Estimated by a model fitted to DFT

ML-predicted HSE06 hybrid DFT gives the titanium-phosphorus pair (Ti(W)–P(Se)) in 2H-tungsten diselenide (space group P6_3/mmc) a binding energy (positive if they attract) (between neutral defects) of 0.2 eV.
ML-estimated HSE06 hybrid DFT predicts that the gallium-zirconium pair (Ga(i)–Zr(Ga)) in zinc-blende gallium arsenide has a binding energy (positive if they attract) (Zr_Ga(+1) + Ga_i(+1) + e⁻ → Zr_Ga–Ga_i(+1)) of 0.24 eV.
estimated HSE06 hybrid DFT gives Mo on Al's site next to Zn on Al's site in α-Al2O3 (space group R-3c) a binding energy (positive if they attract) (Fermi level at mid-gap) of 0.57 eV.
ML-HSE06 hybrid DFT gives the sodium-cadmium pair (Na(Zn)–Cd(Zn)) in ZnTe (zinc telluride) (space group F-43m) a binding energy (positive if they attract) (Cd_Zn(0) + Na_Zn(-1) + h⁺ → Cd_Zn–Na_Zn(0)) of 0.06 eV.